Learned estimates of DFT results for materials that may not exist.

We ran ML-DFT-r2SCAN on Rh in Cu at 650 K and found that its free energy of segregation to grain boundaries is -0.1 eV.
We ran ML-r2SCAN+rVV10 on the cubic MgAg(111)/γ-KNO3(11-20) interface (remark: this method failed a lab check) and found that its work of separation is 1.0 J/m².
When a LaTe/ZnTe(001) stack is calculated with ML-DFT-r2SCAN, the interface energy is -0.3 J/m².
We ran an ML model of a dielectric-dependent hybrid + spin-orbit coupling on the BaTi0.25Hf0.75O3/Sr0.5Ca0.5Zr0.5Ti0.5O3 interface on SrZr0.75Sn0.25O3(001) (remark: this method failed a lab check) and found that its electron barrier from the first layer into the second is 0.0 eV.
When Vac_P in Ca3PSb (C2/m) is calculated with ML-DD-RSH-CAM (remark: further charges may be stable), the transition level above valence band (+1/0) is 1.5 eV.
When CaGe4S4Se (P3m1) is calculated with ML-r2SCANh, the electronic permittivity is 10.
When SbScZn (Imma) is calculated with ML-r2SCAN+rVV10, the bulk modulus is 76 GPa.
We ran ML-r2SCAN+rVV10 on the cubic FeNi3(100)/Ba2Si(001) [Pnma] interface (remark: this method failed a lab check) and found that its work of separation is 2.1 J/m².
When the a-HfO2–BeSb interface is calculated with ML-DFT-r2SCAN (remark: a learned potential made the glass), the unrelaxed work of separation is 2.0 J/m².
We ran ML-DFT-r2SCAN on CaFKNb2O6 (Imma) and found that its mean electron effective mass is 0.7 m_e.
We ran ML-r2SCAN+D3 on a-Ge35Sb24S41 (remark: a learned potential made the glass) and found that its predicted gap without tail states is 1.3 eV.
When amorphous 63.4ZnO·22Na2O·14.6SiO2 is calculated with ML-DFT-r2SCAN (remark: a learned potential made the glass), the static dielectric constant is 9.